These calculated values have been blurred a little, so none is exact

Compound  Space group  Case  Method  Pairing energy (Sc_Hf^- + Sr_Hf^0 -> (Sc_Hf-Sr_Hf)^-, positive means attraction) [eV]
hafnium oxide  Pca21, #29  Sr–Sc complex (SrHf–ScHf)  approximate HSE06  0.41